Approximate values from a learned model for real and hypothetical materials (not first-principles results):

crystal	space group	case	theory	remark	result
Ge$_{6}$Sc$_{2}$TiZn$_{3}$	P2/m, no. 10	-	ML-DFT-r2SCAN	-	plasma energy ħω_p 4.03 eV
Ba$_{2}$In$_{3}$Mg	Cm, no. 8	-	ML-DFT-PBEsol	-	incompressibility 31.9 GPa
Ni3Be on amorphous SiO2	-	-	ML-DFT-r2SCAN	a learned potential made the glass; this method failed a lab check	eWF 4.40 eV
Zr$_{3}$Si$_{2}$ deposited on In$_{2}$AsP(001)	-	-	ML-DFT-r2SCAN	-	specific interface energy γ$_{i}$ -0.17 J m-2
melt-quenched amorphous Al$_{35.7}$Mg$_{5.3}$O$_{58.9}$	-	-	ML-r2SCAN+rVV10	a learned potential made the glass	Young modulus 153 GPa
amorphous SiO2/HfO2 with an oxide layer of 50% Gd and 50% La	-	-	ML-DFT-r2SCAN	a learned potential made the glass; this method failed a lab check; the HfO2 is largely crystalline	ΔV$_{th}$ -0.561 V
In2V3O8	P4bm	-	ML-r2SCAN+U	-	predicted bandgap 0.79 eV
Au(001) coating on SnO$_{2}$(101) (rutile type)	-	-	ML-r2SCAN+rVV10 with HSE06 band edges	-	n-type Schottky barrier 0.11 eV
Al$_{2}$Ca$_{3}$Ge$_{3}$O$_{12}$ garnet	-	point defect V$_\text{Al}$, at the defect's most favorable μ limit	ML-r2SCAN with HSE06 band edges	further charges may be stable	formation energy (E$_{F}$ = E$_{g}$/2) 4.85 eV
aluminium carbide (Al$_{4}$C$_{3}$)	R$\bar{3}$m, no. 166	point defect Mg$_\text{Al}$	ML-DFT-HSE06	further charges may be stable	(+/0) donor level above the valence band 0.01 eV
ScCu4ReO10	P-1	-	ML-r2SCAN+U	without LO-TO splitting	top zone-centre optical mode 840 cm^-1
Cs$_{2}$CuFeH$_{6}$	P$\bar{3}$m1, no. 164	-	ML-DFT-r2SCAN	-	r2SCAN electronic dielectric constant 3.74